crystal & space group & functional & formation energy [eV/atom] \\
\hline
Nb2S2Se4Ta & #10 & ML-r2SCAN+rVV10 & -1.05 \\
FeRh4Zn5 & #83 & ML-r²SCAN & -0.37 \\
AsBiCuSr2 & #6 & ML-r2SCAN+rVV10 & -0.86 \\
FeMn4Ta5 & #123 & ML-r²SCAN & -0.10 \\
CuSc5Te8 & #216 & ML-r2SCAN+rVV10 & -1.26 \\
CoNbOs & #74 & ML-r²SCAN & -0.11 \\
HfK4Na4O8Zr & #47 & ML-r²SCAN & -2.26 \\
MnO16Sn7 & #148 & ML-r²SCAN & -1.82 \\